F₆Hg₂Ni (space group #58) / ML-r2SCAN / zero-point energy (ZPE): 42 meV per atom
La₂O₇SrW (space group #14) / ML-r2SCAN / zero-point energy (ZPE): 58 meV per atom
B8As7P (space group F-43m) / ML-r²SCAN+rVV10 / zero-point energy (ZPE): 84 meV per atom
Tl2MoO4 (space group C2) / ML-r2SCAN / zero-point energy (ZPE): 50 meV per atom
BaIr₂Sb₂ (space group #139) / ML-r2SCAN / zero-point energy (ZPE): 22 meV per atom
Fe₂O₅Sr₃Te (space group #123) / ML-r2SCAN / zero-point energy (ZPE): 47 meV per atom
Ba₂InS₅Sc (space group #36) / ML-r²SCAN+rVV10 / zero-point energy (ZPE): 33 meV per atom
O₁₄P₄SrV₂ (space group #2) / ML-r²SCAN+U / zero-point energy (ZPE): 94 meV per atom
Ba₃MoO₉Sn₂ (space group #12) / ML-r²SCAN+U / zero-point energy (ZPE): 55 meV per atom
MgO₃V₂ (space group #44) / ML-r²SCAN+U / zero-point energy (ZPE): 68 meV per atom
CrF₁₀PXe₂ (space group #140) / ML-r²SCAN+rVV10 / zero-point energy (ZPE): 60 meV per atom
GdH₂NbO₅ (space group #4) / ML-r²SCAN+rVV10 / zero-point energy (ZPE): 119 meV per atom
Cu₃H₂Mo₂O₁₀ (space group #2) / ML-r2SCAN / zero-point energy (ZPE): 99 meV per atom
AgAu₈Cr₄Ge (space group #123) / ML-r2SCAN / zero-point energy (ZPE): 21 meV per atom
Cs2Pb(NO3)2Br2 (space group I41/amd) / ML-r2SCAN / zero-point energy (ZPE): 68 meV per atom
AsCs (space group #19) / ML-r²SCAN+rVV10 / zero-point energy (ZPE): 17 meV per atom
Ga₄HfMn₈Ta₃ (space group #225) / ML-r2SCAN / zero-point energy (ZPE): 31 meV per atom
AgSSeY (space group #35) / ML-r2SCAN / zero-point energy (ZPE): 26 meV per atom
Ga2VCl8 (space group C2/c) / ML-r²SCAN+U+rVV10 / zero-point energy (ZPE): 35 meV per atom
NaSbSr₂Te (space group #129) / ML-r²SCAN+rVV10 / zero-point energy (ZPE): 20 meV per atom
C₂CuNa₂O₆ (space group #14) / ML-r2SCAN / zero-point energy (ZPE): 95 meV per atom
CdHgS₂ (space group #26) / ML-r2SCAN / zero-point energy (ZPE): 29 meV per atom
Ba₄Sb₂Se (space group #122) / ML-r²SCAN+rVV10 / zero-point energy (ZPE): 15 meV per atom
CsHoLa₃NbO₉ (space group #42) / ML-r2SCAN / zero-point energy (ZPE): 53 meV per atom